Output of a DFT surrogate for materials that may not exist (not simulated directly)

Q: What does ML-DFT (r2SCAN) give for Sc3Ni7Ga2 (space group #194)?
A: The shear modulus of elasticity is 73 GPa.

Q: What does ML-r2SCAN+rVV10 give for the Mo5Si3(101) (W5Si3 type)–Bi(0001) interface (remark: this method failed a lab check)?
A: The work of separation (WoS) is 1.54 J m-2.